Machine-learning estimates, not calculations

Calculations on interstitial Ni paired with the Y_Hf substitutional defect at nearest-neighbour distance in monoclinic HfO2 [P21/c] with ML-estimated HSE06 yield a stabilization energy of the pair in Y_Hf(-1) + Ni_i(-1) → Y_Hf–Ni_i(-2) of 0.06 eV.
With surrogate HSE06, we obtain for the Cl_O-Se_O pair in zircon, ZrSiO4 a complex binding energy, Cl_O(+1) + Se_O(+1) → Cl_O–Se_O(+2) of 0.11 eV.
With surrogate HSE06, we obtain for the nearest-neighbour configuration of Br substituting for O and the Hf-on-In substitution in bixbyite In2O3 a charge-neutral pair binding energy of -0.55 eV.
Calculations on the Mn_Al-Sc_Al pair in wurtzite AlN with surrogate HSE06 yield a complex binding energy with E_F at the conduction band's bottom of 0.07 eV.
With ML-HSE06, we obtain for a nearest-neighbor pair of an extra, interstitial F atom and an extra, interstitial Cu atom in 4H-SiC a pair binding energy for a Fermi level at the conduction band's bottom of 0.01 eV.
With surrogate HSE06, we obtain for Cu on In's site next to Zn on In's site in zinc-blende InP [F-43m] a binding energy of the neutral pair of 0.33 eV.
Calculations on a nearest-neighbor pair of molybdenum on the boron site and chlorine substituting for nitrogen in cubic BN with ML-estimated HSE06 yield a binding energy for Cl_N(+2) + Mo_B(+3) → Cl_N–Mo_B(+5) of -3.15 eV.
Calculations on the O_C-Te_C complex in diamond with surrogate HSE06 yield a fixed-charge binding energy (q = 0) of 5.64 eV.
Calculations on the nearest-neighbour pair of Sb at a site normally held by Sn and Ni occupying one Sn site in tetragonal rutile SnO2 with ML-HSE06 yield a complex binding energy, Ni_Sn(0) + Sb_Sn(+1) → Ni_Sn–Sb_Sn(+1) of 0.08 eV.
With ML-estimated HSE06, we obtain for a complex of a Zr atom occupying a Ga site and an extra, interstitial F atom in zinc-blende GaP [F-43m] an association energy for Zr_Ga(0) + F_i(-1) → Zr_Ga–F_i(-1) of 0.56 eV.
With ML-estimated HSE06, we obtain for a nearest-neighbor pair of an extra, interstitial Li atom and C on the Sn site in romarchite (SnO) a binding energy with pair and constituents neutral of 0.68 eV.
With estimated HSE06, we obtain for B on the In site paired with O on the In site in crystalline InGaZnO4, with Ga and Zn ordered in rows a binding energy for E_F pinned at the valence band's top of 0.76 eV.
Calculations on the 1NN complex of the V_Ce defect with substitutional Mg on the Ce site in fluorite CeO2 with ML-HSE06 yield an association energy for Mg_Ce(0) + v_Ce(0) → Mg_Ce–v_Ce(0) of 1.33 eV.
Calculations on an extra, interstitial C atom beside a missing O atom in monoclinic ZrO2 with ML-predicted HSE06 yield a stabilization energy of the pair in v_O(+1) + C_i(-2) → v_O–C_i(-1) of 2.29 eV.
With surrogate HSE06, we obtain for Ti substituting for Zn in the first coordination shell of a single Hf atom replacing Zn in wurtzite ZnO a binding energy (positive if they attract) (Hf_Zn(+2) + Ti_Zn(+1) → Hf_Zn–Ti_Zn(+3)) of -0.85 eV.
Calculations on an As atom occupying a B site paired with a Ti_B substitution in cubic BAs with surrogate HSE06 yield a binding energy of the neutral pair of 0.34 eV.
Calculations on the Cl_Ge-V_Ge pair in germanium with ML-HSE06 yield a fixed-charge binding energy for Cl_Ge(+1) + v_Ge(-1) → Cl_Ge–v_Ge(0) of 3.23 eV.
Calculations on a Be_Hf substitution next to Mg in place of one Zr atom in HfZrO4 [Pc] (an ordered alloy) with ML-estimated HSE06 yield a binding energy (positive if they attract) (between neutral defects) of 1.88 eV.
Calculations on a defect pair of a vanadium interstitial defect and a K-on-Ga substitution in gallium(III) arsenide (GaAs) with ML-predicted HSE06 yield a binding energy Eb for neutral defects (positive means attraction) of 2.1 eV.
Calculations on a complex of substitutional S on the O site and a single Sn atom replacing Al at nearest-neighbour separation in alpha-Al2O3 [R-3c] with ML-HSE06 yield a pair binding energy at total charge +3 of -0.57 eV.
Calculations on the K_i defect paired with one Be atom in place of a host Ga atom at nearest-neighbour distance in wurtzite GaN with ML-estimated HSE06 yield a charge-conserving binding energy for Be_Ga(-1) + K_i(+1) → Be_Ga–K_i(0) of 0.9 eV.
Calculations on a complex of Cu substituting for Zn and Ga replacing a Zn atom in zinc-blende ZnTe with ML-HSE06 yield a binding energy (positive if they attract) (Cu_Zn(0) + Ga_Zn(+1) → Cu_Zn–Ga_Zn(+1)) of 0.13 eV.
Calculations on a single Zr atom replacing Mg in the first coordination shell of a single La atom replacing Mg in rock-salt MgO with ML-estimated HSE06 yield an energy released by the reaction La_Mg(+1) + Zr_Mg(+2) → La_Mg–Zr_Mg(+3) of -0.79 eV.
With estimated HSE06, we obtain for the Zn_W-V_W pair in 2H-WSe2 an energy released by the reaction Zn_W(-2) + v_W(-1) → Zn_W–v_W(-3) of 0.49 eV.
Calculations on the F_O substitutional defect directly beside Te at a site normally held by O in wurtzite BeO with ML-estimated HSE06 yield a binding energy in the neutral charge state of 1.04 eV.
With ML-HSE06, we obtain for Ti substituting for Ca beside O replacing a F atom in CaF2 [Fm-3m] a binding energy (positive if they attract) (O_F(0) + Ti_Ca(+2) → O_F–Ti_Ca(+2)) of 0.56 eV.
With estimated HSE06, we obtain for C on the Mo site next to Si substituting for Mo in 2H-MoS2 a binding energy (positive if they attract) (C_Mo(-1) + Si_Mo(-1) → C_Mo–Si_Mo(-2)) of 0.53 eV.
Calculations on the Na interstitial adjacent to a vacancy left by a missing Si atom in β-Si3N4 with ML-estimated HSE06 yield a charge-conserving binding energy for v_Si(-4) + Na_i(+1) → v_Si–Na_i(-3) of 4.87 eV.
With estimated HSE06, we obtain for a complex of N in place of one O atom and a Na_Si substitution in hafnon (HfSiO4) a pair binding energy at total charge +1 of 4.32 eV.
Calculations on a single Sc vacancy as a nearest neighbour of the S-on-O substitution in bixbyite Sc2O3 with estimated HSE06 yield an energy lowering upon pairing, S_O(+2) + v_Sc(0) → S_O–v_Sc(+2) of 5.3 eV.
Calculations on the Mg_Cu substitutional defect immediately neighbouring Ti occupying one Cu site in Cu2O [Pn-3m] with estimated HSE06 yield a binding energy (positive if they attract) (Fermi level at the conduction band's bottom) of 0.51 eV.
With estimated HSE06, we obtain for interstitial Na immediately neighbouring the Zn_Si substitutional defect in silicon a binding energy (attraction positive) for Zn_Si(-1) + Na_i(+1) → Zn_Si–Na_i(0) of 0.75 eV.